Estimates for ideal, clean interfaces

## cubic LaS(100)/CuAu-type NbIr(101) interface
ML-predicted r2SCAN+rVV10 results
work of separation: 2 J m⁻²

## full-Heusler Co₂MnSn(111)/tetragonal RbAlF₄(001) interface
ML-predicted r2SCAN+rVV10 results
remark: this method failed a lab check: work of separation
work of separation: 0.3 J m⁻²

## orthorhombic Ni₂Si(100)/marcasite-type NiSb₂(010) interface
ML-predicted r2SCAN+rVV10 results
work of separation: 2.1 J m⁻²

## L12 ThRh₃(100)/orthorhombic Cu₃Sn(001) interface
ML-predicted r2SCAN+rVV10 results
work of separation: 3.6 J m⁻²

## B1 TbTe(100)/orthorhombic ScGe₂(010) interface
ML-predicted r2SCAN+rVV10 results
work of separation: 1.3 J m⁻²

## Pnma GeS(001) on Pnma Sr3GeO(100)
ML-predicted r2SCAN+rVV10 results
work of separation: 1.2 J m⁻²

## cubic LaH₂(110)/cubic Mg₂Si(111) interface
ML-predicted r2SCAN+rVV10 results
remark: this method failed a lab check: work of separation
work of separation: 1.2 J m⁻²

## Fe2P-type Pd₂Si(101̄0)/cubic YB₆(110) interface
ML-predicted r2SCAN+rVV10 results
work of separation: 2.5 J m⁻²

## D019 Ti₃Al(0001)/tetragonal Mo₂N(001) interface
ML-predicted r2SCAN+rVV10 results
work of separation: 4.1 J m⁻²

## tetragonal Pd₄S(001)/pyrochlore La₂Sn₂O₇(100) interface
ML-predicted r2SCAN+rVV10 results
remark: this method failed a lab check: work of separation
work of separation: 2 J m⁻²

## W(110) bonded to ZnF₂(110) (rutile type)
ML-predicted r2SCAN+rVV10 results
remark: this method failed a lab check: a work of adhesion's change between two substrates
work of separation: 0.9 J m⁻²

## TiAl(101) bonded to B-ended Mo₂B(001) (CuAl2 type)
ML-predicted r2SCAN+rVV10 results
remark: this method has passed no lab check, and failed one on pairs that react
work of separation: 4.3 J m⁻²